Rough figures, taken from calculations and perturbed at random.

Based on approximate HSE06 + SOC, the valence band offset of AlN with respect to Al$_{0.5}$Ga$_{0.5}$N for AlN/Al0.5Ga0.5N on Al0.8125Ga0.1875N(0001) (remark: this method failed a lab check: barrier for holes) is estimated at about -0.48 eV.
Approximate HSE06 + SOC puts the valence band offset of In$_{0.75}$Al$_{0.1875}$Ga$_{0.0625}$As$_{0.5}$P$_{0.5}$ with respect to InP for In0.75Al0.1875Ga0.0625As0.5P0.5/InP on InP(001) at 0.14 eV.
Estimated valence band offset of In$_{0.3125}$Ga$_{0.6875}$As$_{0.75}$P$_{0.25}$ with respect to In$_{0.625}$Ga$_{0.375}$P for the In$_{0.3125}$Ga$_{0.6875}$As$_{0.75}$P$_{0.25}$/In$_{x}$Ga$_{1-x}$P (x = 0.625) heterojunction, coherently strained to (001)-oriented GaAs (approximate HSE06 + SOC): 0.51 eV.
The table lists the approximate dielectric-dependent hybrid + SOC valence band offset of β-Al$_{1.5}$In$_{0.5}$O$_{3}$ with respect to β-Al$_{0.75}$Ga$_{1.25}$O$_{3}$ for β-Al1.5In0.5O3/β-Al0.75Ga1.25O3 on β-Al0.75Ga1.25O3(−201) (remark: this method failed a lab check: barrier for holes) as 0.11 eV.
Method: approximate HSE06 + SOC; property: valence band offset of Al$_{0.0625}$Ga$_{0.9375}$P$_{0.875}$Sb$_{0.125}$ with respect to AlAs; structure: the Al$_{0.0625}$Ga$_{0.9375}$P$_{0.875}$Sb$_{0.125}$/AlAs heterojunction, coherently strained to (001)-oriented Al$_{0.3125}$Ga$_{0.6875}$As; value: about 0.66 eV.
For the Zn$_{x}$Mg$_{1-x}$Se (x = 0.875)/ZnSe heterojunction, coherently strained to (110)-oriented GaAs, approximate HSE06 + SOC gives the valence band offset of Zn$_{0.875}$Mg$_{0.125}$Se with respect to ZnSe as -0.22 eV.
For the BaTiO$_{3}$/SrZrO$_{3}$ heterojunction, coherently strained to (001)-oriented Y$_{0.5}$Bi$_{0.5}$Al$_{0.25}$Lu$_{0.75}$O$_{3}$, the approximate dielectric-dependent hybrid + SOC valence band offset of BaTiO$_{3}$ with respect to SrZrO$_{3}$ is 0.99 eV.
We report the approximate HSE06 + SOC valence band offset of Al$_{0.875}$Ga$_{0.125}$As$_{0.0625}$Sb$_{0.9375}$ with respect to In$_{0.9375}$Al$_{0.0625}$As$_{0.875}$Sb$_{0.125}$ for the Al$_{0.875}$Ga$_{0.125}$As$_{0.0625}$Sb$_{0.9375}$/In$_{0.9375}$Al$_{0.0625}$As$_{0.875}$Sb$_{0.125}$ heterojunction, coherently strained to (001)-oriented GaSb as about 0.0 eV.
For a system consisting of Si0.5Ge0.5/Ge on Si0.5Ge0.5(001), the approximate HSE06 + SOC valence band offset of Si$_{0.5}$Ge$_{0.5}$ with respect to Ge is -0.60 eV.
System: the β-Al$_{0.5}$In$_{0.25}$Ga$_{1.25}$O$_{3}$/β-(In$_{x}$Ga$_{1-x}$)$_{2}$O$_{3}$ (x = 0.125) heterojunction, coherently strained to (−201)-oriented β-Ga$_{2}$O$_{3}$ (remark: this method failed a lab check: barrier for holes); functional: approximate dielectric-dependent hybrid + SOC; valence band offset of β-Al$_{0.5}$In$_{0.25}$Ga$_{1.25}$O$_{3}$ with respect to β-In$_{0.25}$Ga$_{1.75}$O$_{3}$: about 0.0 eV.
Property: valence band offset of In$_{0.4375}$Al$_{0.1875}$Ga$_{0.375}$As$_{0.5}$Sb$_{0.5}$ with respect to In$_{0.9375}$Al$_{0.0625}$As$_{0.6875}$Sb$_{0.3125}$; system: the In$_{0.4375}$Al$_{0.1875}$Ga$_{0.375}$As$_{0.5}$Sb$_{0.5}$/In$_{0.9375}$Al$_{0.0625}$As$_{0.6875}$Sb$_{0.3125}$ heterojunction, coherently strained to (001)-oriented InAs$_{0.6875}$Sb$_{0.3125}$; approximate HSE06 + SOC value: about 0.03 eV.
Density functional theory with approximate HSE06 + SOC puts the valence band offset of AlN with respect to Al$_{0.6875}$Ga$_{0.3125}$N for AlN/Al0.6875Ga0.3125N on AlN(0001) (remark: this method failed a lab check: barrier for holes) at -0.18 eV.
In the case of In0.625Al0.375As0.6875P0.3125/In0.8125Ga0.1875P on InP(001), the valence band offset of In$_{0.625}$Al$_{0.375}$As$_{0.6875}$P$_{0.3125}$ with respect to In$_{0.8125}$Ga$_{0.1875}$P from approximate HSE06 + SOC is about 0.1 eV.
System: the In$_{x}$Al$_{1-x}$Sb (x = 0.1875)/In$_{0.9375}$Ga$_{0.0625}$As$_{0.25}$Sb$_{0.75}$ heterojunction, coherently strained to (001)-oriented In$_{0.1875}$Al$_{0.8125}$Sb (remark: a layer has next to no gap); functional: approximate HSE06 + SOC; valence band offset of In$_{0.1875}$Al$_{0.8125}$Sb with respect to In$_{0.9375}$Ga$_{0.0625}$As$_{0.25}$Sb$_{0.75}$: -0.3 eV.
Based on approximate HSE06 + SOC, the valence band offset of AlP with respect to GaAs$_{0.625}$P$_{0.375}$ for the AlP/GaAs$_{1-x}$P$_{x}$ (x = 0.375) heterojunction, coherently strained to (110)-oriented GaAs is estimated at -0.84 eV.
Entry for the Al$_{x}$Ga$_{1-x}$N (x = 0.8125)/Al$_{x}$Ga$_{1-x}$N (x = 0.5625) heterojunction, coherently strained to (0001)-oriented AlN (remark: this method failed a lab check: barrier for holes): approximate HSE06 + SOC valence band offset of Al$_{0.8125}$Ga$_{0.1875}$N with respect to Al$_{0.5625}$Ga$_{0.4375}$N = -0.2 eV.
For reference, the approximate HSE06 + SOC valence band offset of Hg$_{0.625}$Mg$_{0.375}$Se$_{0.875}$Te$_{0.125}$ with respect to CdS$_{0.0625}$Se$_{0.9375}$ for the Hg$_{0.625}$Mg$_{0.375}$Se$_{0.875}$Te$_{0.125}$/CdS$_{1-x}$Se$_{x}$ (x = 0.9375) heterojunction, coherently strained to (001)-oriented GaSb is -0.1 eV.
